Estimated by a model fitted to DFT

ML-predicted r2SCAN gives diffusing Ta interstitials carrying total charge +2 in SiC (4H) a long-range migration barrier of 2.24 eV.

ML-predicted HSE06 gives a single La atom replacing Hf immediately neighbouring substitutional Mn on the Hf site in polar orthorhombic HfO2 (Pca21) (remark: shallow levels aren't counted) a transition level above valence band (-2/-3) of 3.37 eV.